Estimates, from a fitted model

# ML-estimated characteristic Debye temperature [K]; ML-estimated Young modulus [GPa]; ML-estimated total thermal conductivity [W/(m K)]; ML-estimated atomic volume [Å³]; ML-estimated indentation hardness [GPa]
Rb0.4Cs0.6Cl: 160, 21.0, 0.8, 37, 0.178
NiNb4Ge: 398, 262, 12, 16.2, 11.2
Y0.3Sm0.7AgGe: 310, 131, 1.6, 21, 3.79
HoMgRu4: 270, 134, 13, 16.7, 4.99
Ba0.85Sr0.15Mn2Sb2: 204, 52, 1.6, 28, 1.77
AlTi2N0.9C0.1: 734, 284, 29, 13.0, 4.12
VYTaRh: 253, 121, 17, 18.2, 5.3
NaAs: 242, 33.7, 1.4, 24, 1.66
Ni0.85V2Se3.85S0.15: 277, 100, 2.3, 17.8, 3.83
LuB2Pt: 366, 246, 17, 12.4, 13.3
Zr2AlN: 537, 244, 28, 16.0, 4.52
InPPt: 241, 114, 10, 18.3, 5.7
V2CaB2: 561, 196, 20, 13.6, 9.5
Te6FeSb2: 167, 44.5, 1.0, 29, 1.30
Fe2BiYO6: 417, 169, 2.8, 12.0, 7.3
Te0.1S0.9: 179, 18.9, 1.3, 26, 0.83
B2Br: 332, 61, 23, 16.0, 7.3
Rb2AlAs2 [Pnma]: 172, 24.2, 1.0, 32, 1.85
LaGd3Cd3Cu4Sn: 220, 80, 11, 22, 3.25
Ru6Cr6Gd: 377, 211, 11, 14.3, 6.6
CeGa0.7Pt1.3: 184, 85, 5.1, 21, 4.51
Pt5CdP: 235, 179, 27, 15.5, 3.52
ZnTaTe2: 184, 67, 2.1, 24, 1.79
LaCo2Cu2: 260, 98, 18, 16.1, 3.70